Estimates for ideal, clean interfaces

Formula & Method & Remark & W$_{sep}$ [J m-2] \\
\hline
Fm-3m Cs2PbCl6(100) on Pm-3m RbCaF3(100) & surrogate r2SCAN+rVV10 & - & 0.19 \\
LaPt$_{2}$(111)/hexagonal MoTe$_{2}$(0001) interface & surrogate r2SCAN+rVV10 & this method failed a lab check: work of separation & 1.27 \\
SmRh(110)/CaBr$_{2}$(010) interface & surrogate r2SCAN+rVV10 & this method failed a lab check: work of separation & 0.62 \\
NiAl(110)/Na$_{4}$OI$_{2}$(001) interface & surrogate r2SCAN+rVV10 & this method failed a lab check: work of separation & 0.34 \\
NbC(100)/TaSi$_{2}$(0001) interface & surrogate r2SCAN+rVV10 & - & 2.44 \\
YB$_{2}$(10$\bar{1}$1)/Ir(111) interface & surrogate r2SCAN+rVV10 & - & 4.12 \\
TiSi$_{2}$(010) [Fddd]/hexagonal C(0001) interface & surrogate r2SCAN+rVV10 & - & 0.28 \\
Fm-3m CdF2(110) on Fd-3m Si(100) & surrogate r2SCAN+rVV10 & - & 1.47 \\
Ni$_{3}$Si(111)/HoRh(100) interface & surrogate r2SCAN+rVV10 & - & 3.85 \\
Pr$_{2}$O$_{2}$Te(101)/CaSO$_{4}$(001) interface & surrogate r2SCAN+rVV10 & - & 0.41 \\
LaCuO$_{3}$(01$\bar{1}$2)/HfSe$_{3}$(001) interface & surrogate r2SCAN+rVV10 & this method failed a lab check: work of separation & 0.66 \\
FeNi(100)/B$_{6}$O(01$\bar{1}$2) interface & surrogate r2SCAN+rVV10 & this method failed a lab check: work of separation & 3.46 \\
Ti$_{2}$N(110)/HfGeO$_{4}$(112) interface & surrogate r2SCAN+rVV10 & this method failed a lab check: work of separation & 3.61 \\
P42/mnm RuO2(100) on Fm-3m CaF2(110) & surrogate r2SCAN+rVV10 & this method failed a lab check: work of separation & 0.73 \\
Co$_{2}$AlSi$_{2}$(0001)/CrI$_{3}$(0001) interface & surrogate r2SCAN+rVV10 & this method failed a lab check: work of separation & 0.45 \\
Ti$_{2}$AlC(0001)/α-W(100) interface & surrogate r2SCAN+rVV10 & - & 4.76 \\
Ag$_{3}$PO$_{4}$(110)/Cu$_{3}$TaTe$_{4}$(110) interface & surrogate r2SCAN+rVV10 & - & 1.02 \\
ThO$_{2}$(110)/Dy$_{2}$O$_{2}$Te(103) interface & surrogate r2SCAN+rVV10 & - & 1.15 \\
TaC(100)/TiB(210) interface & surrogate r2SCAN+rVV10 & - & 3.86 \\
CoAl(110) on SiO2(0001) (quartz structure) & surrogate r2SCAN+rVV10 & this method failed a lab check: a work of adhesion's change between two substrates & 0.24 \\
Pm-3m ScRh3(110) on P63/mmc Co(10-10) & surrogate r2SCAN+rVV10 & - & 4.46 \\
Pm-3m SmRh(110) on P-3m1 SrZn2As2(10-11) & surrogate r2SCAN+rVV10 & this method failed a lab check: work of separation & 1.47 \\
Y(0001)/scheelite-type LiYF$_{4}$(101) interface & surrogate r2SCAN+rVV10 & this method failed a lab check: a work of adhesion's change between two substrates & 0.85 \\
MoGe$_{2}$(001)/LaOS(201) interface & surrogate r2SCAN+rVV10 & this method failed a lab check: work of separation & 1.45 \\